Every entry in this file is a machine-learned estimate of what the listed functional would return, not a calculated or measured result. Some random noise has been added.

Note on an extra vanadium atom between lattice sites paired with F on the S sublattice at nearest-neighbour distance in bulk 2H-WS2: pair binding energy (neutral charge states, negative if unbound) with ML-predicted HSE06 is 1.2 eV.
The ML-predicted HSE06 neutral-state binding energy for SrTiO3 with an extra C atom between lattice sites sitting right next to substitutional Ag on the Ti site is about 2.7 eV.
As for La occupying one Cu site next to Br occupying one O site in Cu2O, the defect-pair binding energy (all species neutral, positive for attraction) with ML-predicted HSE06 comes out at about 0.44 eV.
[ML-predicted r2SCAN] The interfacial segregation energy for the Ge_Si substitutional defect at the interface of Au (fcc) on Si(110) (remark: an idealized interface) is 0.33 eV.
The short answer is that the ML-predicted r2SCAN relaxed film-substrate work of separation for a layer of CuPd(110) on a substrate of In2O3(110) (bixbyite structure) with a sheet density of 9.6e14 B atoms per cm² sandwiched between them (remark: not checked against measurements) is 1.6 J/m².
For the bulk-to-interface transfer energy (dopant energy at the best interface site minus that in the semiconductor) for an interstitial Au atom at the interface between V (bcc) and Ge(110) (remark: an idealized interface), the ML-predicted r2SCAN value is -2.1 eV.
For interstitial Pt placed at the Mg-on-Si(001) interface (remark: an idealized interface), ML-predicted r2SCAN gives the dopant segregation energy (positive if the dopant prefers the semiconductor interior to every interface site) as -2.44 eV.
As for interstitial C at the interface that Ge(111) forms with In (body-centred tetragonal) (remark: an idealized interface), the dopant segregation energy (best interface site relative to the semiconductor interior, negative if the interface is preferred) with ML-predicted r2SCAN comes out at -1.3 eV.
Going by ML-predicted HSE06, the association energy (energy released on pairing, with all species neutral) for a single As atom replacing Si directly beside Sn at a site normally held by Ge in SiGe should be 0.4 eV.
For the CaGe/Si(001) interface with Bi at a site normally held by Si (remark: an idealized interface), the interface segregation energy (referenced to the dopant inside the semiconductor, negative if the best interface site attracts it) at the ML-predicted r2SCAN level of theory is -2.4 eV.
Next is a layer of Pd(111) on a substrate of BeO(10-10) (wurtzite structure) with 10.0 atoms/nm² of Cl sandwiched between them (remark: this method failed a lab check: a work of adhesion's change between two substrates), where ML-predicted r2SCAN+rVV10 puts the work of adhesion (energy per area to part the interface into relaxed surfaces, leaving the impurity where the energy is lower) at 0.5 J/m².
